Estimates for ideal, clean interfaces

Task: estimate the ML-predicted r2SCAN+rVV10 result for Pd(001) on C(001) (diamond structure) (remark: this method failed its lab check).
Answer: work of separation 3.33 J/m²